Surrogate-model predictions

Crystal & Symmetry & Case & Theory & Remark & Result \\
\hline
anatase TiO2 & - & Ca replacing a Ti atom paired with Zr replacing a Ti atom & ML-HSE06 & - & binding energy (positive if they attract) (Ca_Ti(+1) + Zr_Ti(0) → Ca_Ti–Zr_Ti(+1)) 0 eV \\
monoclinic HfO2 & P21/c & nearest-neighbour configuration of Mn substituting for Hf and the Zr-on-Hf substitution & surrogate HSE06 & - & association energy for Mn_Hf(0) + Zr_Hf(0) → Mn_Hf–Zr_Hf(0) 0.01 eV \\
alpha-quartz SiO2 & P3221 & B at a site normally held by Si as a nearest neighbour of Hf occupying one Si site & ML-HSE06 & shallow levels aren't counted & location of ε(0/-1) above the valence band edge 2.1 eV \\
wurtzite GaN & - & substitutional C on the Ga site directly beside a single K atom replacing Ga & ML-predicted HSE06 & - & complex binding energy, C_Ga(+1) + K_Ga(+1) → C_Ga–K_Ga(+2) 1.6 eV \\
wurtzite BeO & - & Ga on the Be sublattice with the F_O substitutional defect as its nearest neighbour & surrogate HSE06 & shallow levels aren't counted & location of ε(0/-2) above the valence band edge 7.74 eV \\
monoclinic ZrO2 & - & Ca_Zr-S_O pair & estimated HSE06 & - & binding energy of the pair in charge state +4 2.81 eV \\
CdTe & - & mobile interstitial Ta in charge state +3, zinc-blende & ML-predicted r2SCAN & - & migration enthalpy 1.24 eV \\
HfSiO4 & I41/amd & interstitial Fe diffusion, zircon-type, charge +2 & ML-predicted r2SCAN & - & migration barrier 0.66 eV \\
zinc-blende ZnS & - & first-neighbour pair formed by a vacancy left by a missing Zn atom and an interstitial O atom & ML-HSE06 & - & stabilization energy of the pair in v_Zn(0) + O_i(0) → v_Zn–O_i(0) 1.39 eV \\
2H-MoS2 & P63/mmc & vacancy left by a missing Mo atom in the first coordination shell of one Si atom in place of a host Mo atom & ML-HSE06 & shallow levels aren't counted & -1/-2 level relative to the VBM 0.59 eV \\
zinc-blende InP & F-43m & nearest-neighbor pair of substitutional Ta on the In sublattice and a S atom occupying a P site & ML-predicted HSE06 & shallow levels aren't counted & +2/+1 charge-state transition energy above the VBM 0.55 eV \\
rutile SnO2 & P42/mnm & one F atom in an interstitial position directly beside an extra Cl atom between lattice sites & ML-estimated HSE06 & - & energy gain upon Cl_i(+1) + F_i(0) → Cl_i–F_i(+1) 0.76 eV \\
θ-Al2O3 & - & -4 state of the Cd_Al–V_Al complex & estimated r2SCAN & - & hopping barrier for long-range diffusion 2.51 eV \\
ZnSe & F-43m & F on the Se site paired with a Se vacancy, q = +3, zinc-blende & ML-predicted r2SCAN & - & migration barrier 1.5 eV \\
4H-SiC & - & nearest-neighbor pair of a tungsten atom occupying a carbon site and an O_C substitution & ML-estimated HSE06 & shallow levels aren't counted & depth of the +1/0 level below the CBM 0.69 eV \\
diamond-cubic Ge & Fd-3m & single Cr interstitial in the first coordination shell of the Se_Ge substitutional defect & ML-estimated HSE06 & shallow levels aren't counted & +2/+1 level relative to the VBM 0.55 eV \\
β-Ga2O3 & C2/m & Re on Ga's site next to interstitial Cu & ML-estimated HSE06 & - & pair binding energy at total charge -1 0.73 eV \\
zinc-blende GaAs & - & N at an As site paired with Nb on the Ga site & ML-estimated HSE06 & - & binding energy (positive if they attract) (N_As(0) + Nb_Ga(+2) → N_As–Nb_Ga(+2)) -0.09 eV \\
TiC & Fm-3m & As migration by the vacancy mechanism, rock-salt, on Ti's site, paired with a vacancy of Ti & ML-r2SCAN & - & diffusion barrier 4.77 eV \\
C & Fd-3m & Pd_C substitution next to a Sn_C substitution & ML-predicted HSE06 & shallow levels aren't counted & location of ε(+1/0) above the valence band edge 1.46 eV \\
wurtzite AlN & - & Mn occupying one Al site paired with one Si atom in place of a host Al atom at nearest-neighbour distance & ML-predicted HSE06 & shallow levels aren't counted & +2/+1 charge-state transition energy above the VBM 0.78 eV \\
sinoite (Si2N2O) & - & nearest-neighbor pair of substitutional Sr on the Si sublattice and Sc replacing a Si atom & ML-estimated HSE06 & - & binding energy associated with Sc_Si(0) + Sr_Si(0) → Sc_Si–Sr_Si(0) 1.36 eV \\
Hf0.5Zr0.5O2 in hafnia's polar orthorhombic form, with Hf and Zr in alternate (001) planes & - & 1NN complex of one Ti atom in place of a host Zr atom with a single Ta atom replacing Hf & ML-HSE06 & shallow levels aren't counted & transition level above valence band (+2/+1) 0.41 eV \\
bulk 2H-WSe2 & - & Sn_W-H_i pair & ML-HSE06 & - & binding energy with pair and constituents neutral 1.44 eV \\
silicon & - & N substituting for Si paired with a Fe_i interstitial & ML-estimated HSE06 & - & binding energy (positive if they attract) (Fermi level at the conduction band's bottom) 1.14 eV \\
rock-salt MgO & - & Cd on Mg's site next to K on Mg's site & ML-HSE06 & - & binding energy associated with Cd_Mg(0) + K_Mg(-1) → Cd_Mg–K_Mg(-1) 0.08 eV \\
SiGe, ordered as zinc blende (the real alloy is random) & - & interstitially diffusing Sr in charge state +2 & ML-estimated HSE06 & - & migration barrier 1.61 eV \\
h-BN & - & first-neighbour pair formed by the Sr_B substitutional defect and the Fe_i defect & surrogate HSE06 & shallow levels aren't counted & transition level above valence band (+1/0) 2.25 eV \\
rock-salt TiN & - & vacancy-assisted Al on N sites (with V_N) & ML-estimated r2SCAN & - & energy barrier for diffusion (excluding formation) 4.01 eV \\
hexagonal La2O3 & - & C on the La sublattice with Ga at a site normally held by O as its nearest neighbour & ML-predicted HSE06 & shallow levels aren't counted & position of the 0/-2 level above the VBM 3.88 eV \\
wurtzite ZnO & - & one Cu atom in place of a host Zn atom and the Mn-on-Zn substitution on neighbouring sites & ML-estimated HSE06 & - & binding energy (attraction positive) for Cu_Zn(0) + Mn_Zn(+2) → Cu_Zn–Mn_Zn(+2) 0.27 eV \\
cuprite (Cu2O) & - & interstitial N in the first coordination shell of a vacancy on the Cu sublattice & ML-estimated HSE06 & shallow levels aren't counted & +1/0 charge-state transition energy above the VBM 0.76 eV \\